Surrogate-model predictions

[ML-predicted r2SCAN+rVV10] MgI2 (01-11) [P-3m1] on a CaS (100) [Fm-3m] substrate: work of separation = 0.58 J/m²
[ML-predicted r2SCAN+rVV10] Sn (100)/NaCl (110) interface (remark: this method failed a lab check: a work of adhesion's change between two substrates): work of separation = 0.3 J/m²
[ML-predicted r2SCAN+rVV10] Au (111)/NaF (110) interface (remark: this method failed a lab check: a work of adhesion's change between two substrates): work of separation = 0.5 J/m²
[ML-predicted r2SCAN+rVV10] SrY2O4 (101) [Pnma] on a LiBr (110) [Fm-3m] substrate: work of separation = 0.56 J/m²
[ML-predicted r2SCAN+rVV10] ScSb (100) [Fm-3m] on a BN (100) [F-43m] substrate (remark: this method failed a lab check: work of separation): work of separation = 1.2 J/m²
[ML-predicted r2SCAN+rVV10] SrPd2 (100) [Fd-3m] on a Ba3GeO (010) [Pnma] substrate (remark: this method failed a lab check: work of separation): work of separation = 1.29 J/m²
[ML-predicted r2SCAN+rVV10] MgAu (110) [Pm-3m] on a LaGaO3 (001) [Pnma] substrate (remark: this method failed a lab check: work of separation): work of separation = 1.49 J/m²
[ML-predicted r2SCAN+rVV10] LiTl (110) [Pm-3m] on a Bi12GeO20 (100) [I23] substrate (remark: this method failed a lab check: work of separation): work of separation = 1.24 J/m²
[ML-predicted r2SCAN+rVV10] TiN(001) on In2O3(01−12) (corundum structure) (remark: this method failed a lab check: a work of adhesion's change between two substrates): work of separation = 2.18 J/m²
[ML-predicted r2SCAN+rVV10] TaN (100) [Fm-3m] on a MgSe2 (100) [Pa-3] substrate (remark: this method failed a lab check: work of separation): work of separation = 1.41 J/m²
[ML-predicted r2SCAN+rVV10] P6/mmm TaB2(0001) on Fm-3m Li3Sb(111) (remark: this method failed a lab check: work of separation): work of separation = 1.6 J/m²
[ML-predicted r2SCAN+rVV10] PtSn2 (110) [Fm-3m] on an Al (110) [Fm-3m] substrate: work of separation = 1.54 J/m²
[ML-predicted r2SCAN+rVV10] CaO (100) [Fm-3m] on an AgGaSe2 (110) [I-42d] substrate: work of separation = 0.45 J/m²
[ML-predicted r2SCAN+rVV10] Fm-3m ThSe(100) on Pmmn Cu3Al(001): work of separation = 2.06 J/m²
[ML-predicted r2SCAN+rVV10] Ir (001)/NbO (110) interface (remark: this method has passed no lab check, and failed one on pairs that react): work of separation = 4.2 J/m²
[ML-predicted r2SCAN+rVV10] Cu3Au (110) [Pm-3m] on an Ag2O (110) [Pn-3m] substrate (remark: this method failed a lab check: work of separation): work of separation = 2.46 J/m²
[ML-predicted r2SCAN+rVV10] Ta2N (10-10) [P-31m] on a HfB2 (0001) [P6/mmm] substrate: work of separation = 4.7 J/m²
[ML-predicted r2SCAN+rVV10] YGe (010) [Cmcm] on a CsPbBr3 (010) [Pnma] substrate (remark: this method failed a lab check: work of separation): work of separation = 1.07 J/m²
[ML-predicted r2SCAN+rVV10] Fm-3m Pd(110) on P63/mmc WSe2(0001) (remark: this method failed a lab check: work of separation): work of separation = 1.37 J/m²
[ML-predicted r2SCAN+rVV10] P21/m ZrTe3(10-1) on I-42d AgAlTe2(101) (remark: this method failed a lab check: work of separation): work of separation = 0.41 J/m²
[ML-predicted r2SCAN+rVV10] I4/mmm TiAl3(101) on Pnnm Pd2B(010): work of separation = 3.66 J/m²
[ML-predicted r2SCAN+rVV10] Ta (110) [Im-3m] on an YTaO4 (001) [P2/c] substrate (remark: this method failed a lab check: work of separation): work of separation = 2.12 J/m²
[ML-predicted r2SCAN+rVV10] Pm-3m RuAl(100) on Pm-3m NbIr3(100): work of separation = 6.07 J/m²
[ML-predicted r2SCAN+rVV10] Hf3Si2 (110) [P4/mbm] on a BaCu2O2 (100) [I4_1/amd] substrate (remark: this method failed a lab check: work of separation): work of separation = 2.99 J/m²
[ML-predicted r2SCAN+rVV10] VB2 (10-12) [P6/mmm] on a RbSmO2 (0001) [R-3m] substrate (remark: this method failed a lab check: work of separation): work of separation = 0.61 J/m²
[ML-predicted r2SCAN+rVV10] I41/amd YVO4(110) on P4/nmm NaMgAs(001): work of separation = 0.45 J/m²
[ML-predicted r2SCAN+rVV10] TaN (11-20) [P-62m] on a HfPdSn (100) [F-43m] substrate (remark: this method failed a lab check: work of separation): work of separation = 2.6 J/m²
[ML-predicted r2SCAN+rVV10] AuSn (10-10) [P6_3/mmc] on a TaAs (001) [I4_1md] substrate: work of separation = 2.76 J/m²
[ML-predicted r2SCAN+rVV10] Mg (0001) [P6_3/mmc] on a HfSiO4 (101) [I4_1/amd] substrate (remark: this method failed a lab check: work of separation): work of separation = 1.33 J/m²
[ML-predicted r2SCAN+rVV10] ThP (100) [Fm-3m] on a ZrN (100) [Fm-3m] substrate: work of separation = 1.26 J/m²
[ML-predicted r2SCAN+rVV10] Pt (001)/TaN-ended tungsten carbide-structured TaN (10−11) interface (remark: this method has passed no lab check, and failed one on pairs that react): work of separation = 4.06 J/m²
[ML-predicted r2SCAN+rVV10] RuAl (110) [Pm-3m] on a Pb (100) [Fm-3m] substrate: work of separation = 2.18 J/m²